# Predictions of a model fitted to DFT for real and hypothetical materials

When ScZr4Al in C2/m is calculated with ML-r2SCAN, the lowest bare plasma energy over all polarisations is 2.40 eV.
When CdInAlSe4 in I-4 is calculated with ML-r2SCAN+rVV10 and r2SCAN, the polaron binding energy for holes is 33 meV.